Properties predicted by machine learning for known or invented materials (not first-principles results).

According to ML-r2SCAN meta-GGA, amorphous Ti61Nb16La13Ge10 oxide (remark: a learned potential made the glass) has an εs of 25.5.
According to ML-r2SCAN meta-GGA, non-crystalline Te0.48Ge0.21Sb0.16Se0.15 (remark: a learned potential made the glass) has an εs of 28.8.
According to ML-r2SCAN meta-GGA, non-crystalline S0.52Te0.26Nb0.22 (remark: a learned potential made the glass) has an εs of 18.8.
At the ML-r2SCAN meta-GGA level, amorphous As36Ge18Te46 (remark: a learned potential made the glass) shows an εs of 20.8.
At the ML-r2SCAN meta-GGA level, non-crystalline Se0.49Y0.38Ti0.13 (remark: a learned potential made the glass) shows an εs of 18.4.
According to ML-r2SCAN meta-GGA, non-crystalline B0.65H0.2La0.15 (1.892 g/cm3) (remark: a learned potential made the glass) has an εs of 14.0.
At the ML-r2SCAN meta-GGA level, amorphous Mg59Te21Ti15Zr5 oxide (remark: a learned potential made the glass) shows an εs of 15.1.
According to ML-r2SCAN meta-GGA, non-crystalline silicon aluminum oxynitride (Si0.93Al0.07O1.528N0.291) (remark: a learned potential made the glass) has an εs of 4.62.
According to ML-r2SCAN meta-GGA, non-crystalline Te0.65Ge0.25As0.1 (remark: a learned potential made the glass) has an εs of 25.1.
At the ML-r2SCAN meta-GGA level, non-crystalline Sn0.42In0.35Al0.12Ga0.11Ox (remark: a learned potential made the glass) shows an εs of 14.3.
At the ML-r2SCAN meta-GGA level, amorphous Se52Ba27Zn21 oxide (remark: a learned potential made the glass) shows an εs of 10.5.
At the ML-r2SCAN meta-GGA level, amorphous La52Hf48 oxynitride with 10% N (remark: a learned potential made the glass) shows an εs of 23.1.
At the ML-r2SCAN meta-GGA level, non-crystalline indium zinc tin oxide (Zn/(In+Zn+Sn) = 0.17, Sn/(In+Zn+Sn) = 0.17) (remark: a learned potential made the glass) shows an εs of 15.7.
At the ML-r2SCAN meta-GGA level, amorphous As80Ti10B10 oxide (remark: a learned potential made the glass) shows an εs of 9.0.
According to ML-r2SCAN meta-GGA, non-crystalline Te0.41P0.31Se0.28 (remark: a learned potential made the glass) has an εs of 20.0.
According to ML-r2SCAN meta-GGA, non-crystalline Si0.68Hf0.25La0.07Ox (remark: a learned potential made the glass) has an εs of 7.21.